# A fitted model's guesses (not simulated directly)

formula	space group	functional	result
Ge2Br3Cl	C2/m	ML-r2SCAN + SOC	valence spin splitting coefficient α 0.0000 eV Å
Pnma PtSi(101) on P63/mmc Ru(0001)	-	ML-r2SCAN+rVV10	contact potential -0.02 eV
Sr3GaHgGe2	Imm2	ML-r2SCAN	resistivity times mean free path along best axis 22.3 ×10⁻¹⁶ Ω m²
CoNbO4	Cmcm	ML-r2SCAN+U	hydrostatic bulk modulus 125 GPa
Tm4Sc4Pd6RhAu	I-4	ML-r2SCAN	universal anisotropy index 0.172
Zr2Rh5Ge	Pbam	ML-r2SCAN	highest plasma frequency 3.09 eV
MgY3C	Pm-3m	ML-r2SCAN	Debye temperature of the mean phonon frequency 364 K
RhAs3	Pmm2	ML-r2SCAN	reflectance (450 nm) 52.9 %